Machine-learning estimates, not calculations

Calculations on C_Hf-Li_i in m-HfO2 with estimated HSE06 yield a pair binding energy ((C_Hf-Li_i)^+4 formed from C_Hf^+3 + Li_i^+1, positive means attraction) of 0.55 eV.
Calculations on S on C's site next to S on C's site in 4H-SiC (P63mc) with surrogate HSE06 (remark: shallow levels aren't counted) yield a (+2/+1) double donor level above the valence band of 2.72 eV.